Surrogate-model predictions

{"formula": "monoclinic HfO2", "case": "nearest-neighbour configuration of an interstitial F atom and the Te-on-O substitution", "xc": "ML-HSE06", "binding energy (positive if they attract) (Te_O(+4) + F_i(-1) → Te_O–F_i(+3)) [eV]": 2.43}